# ML estimates for possibly hypothetical materials (not first-principles results)

When Na2O (110) with a Ru (0001) overlayer is calculated with ML-r2SCAN+rVV10 (remark: this method failed a lab check), the work of separation is 1.21 J/m².
We ran ML-r2SCAN+rVV10 on Ru(0001) on Ta-ended Ta2AlC(0001) (211 MAX structure) (remark: this method failed a lab check) and found that its work of separation is 6.12 J/m².
When SrO (110) with a Ni (001) overlayer is calculated with ML-r2SCAN+rVV10 (remark: this method failed a lab check), the work of separation is 1.74 J/m².
When Pb-terminated PbTiO3 (100) with a Ti (0001) overlayer is calculated with ML-r2SCAN+rVV10 (remark: this method failed a lab check), the work of separation is 1.98 J/m².
We ran ML-r2SCAN+rVV10 on OsO2 (101) with a Ba (110) overlayer (remark: this method failed a lab check) and found that its work of separation is 2.92 J/m².
We ran ML-r2SCAN+rVV10 on Nb2C (01−11) with an Ag (001) overlayer (remark: this method failed a lab check) and found that its work of separation is 2.45 J/m².
When NbO (110) with a Ba (110) overlayer is calculated with ML-r2SCAN+rVV10 (remark: this method failed a lab check), the work of separation is 1.92 J/m².
When CaMoO4 (112) with a TiAl (101) overlayer is calculated with ML-r2SCAN+rVV10 (remark: this method failed a lab check), the work of separation is 1.71 J/m².